Predictions of a model fitted to DFT for real and hypothetical materials (not calculations)

GeCaCl6 [R-3m]
functional: ML-r2SCAN+U+rVV10 shifted to the HSE06 gap
n (E ∥ c, λ = 589 nm): 1.82

RbAg2VS4 [#40]
functional: ML-r2SCAN shifted to the HSE06 gap
n (E ∥ c, λ = 589 nm): 2.99

Nb2GaO4 [#91]
functional: ML-r2SCAN+U shifted to the HSE06 gap
n (E ∥ c, λ = 589 nm): 2.99

Ra3NiO4 [#167]
functional: ML-r2SCAN+U shifted to the HSE06 gap
n (E ∥ c, λ = 589 nm): 2.04

LaHI2 [#160]
functional: ML-r2SCAN shifted to the HSE06 gap+SOC
n (E ∥ c, λ = 589 nm): 2.31

Ho2Ti2O5Se2 [#139]
functional: ML-r2SCAN shifted to the HSE06 gap
n (E ∥ c, λ = 589 nm): 2.76

K7O2Cl2Br [#139]
functional: ML-r2SCAN+rVV10 shifted to the HSE06 gap
n (E ∥ c, λ = 589 nm): 1.66

Sr2CaGd3Ag3S9 [#4]
functional: ML-r2SCAN shifted to the HSE06 gap
n (E ∥ c, λ = 589 nm): 2.59

CsDyNiSe3 [#63]
functional: ML-r2SCAN+rVV10 shifted to the HSE06 gap
n (E ∥ c, λ = 589 nm): 2.81

TlSrVO4 [#62]
functional: ML-r2SCAN shifted to the HSE06 gap
n (E ∥ c, λ = 589 nm): 2.14

BaLaAuTeS2 [#63]
functional: ML-r2SCAN+rVV10 shifted to the HSE06 gap
n (E ∥ c, λ = 589 nm): 2.91

Rb3K2InI6 [#12]
functional: ML-r2SCAN+rVV10 shifted to the HSE06 gap
n (E ∥ c, λ = 589 nm): 1.90

C5H9ErN2Te8 [#20]
functional: ML-r2SCAN+rVV10 shifted to the HSE06 gap
n (E ∥ c, λ = 589 nm): 3.31

CrNiO4 [#65]
functional: ML-r2SCAN shifted to the HSE06 gap
n (E ∥ c, λ = 589 nm): 3.87

Y2BeZnH10 [P41212]
functional: ML-r2SCAN shifted to the HSE06 gap
n (E ∥ c, λ = 589 nm): 2.50

La4Te3S3 [#160]
functional: ML-r2SCAN shifted to the HSE06 gap+SOC
n (E ∥ c, λ = 589 nm): 3.29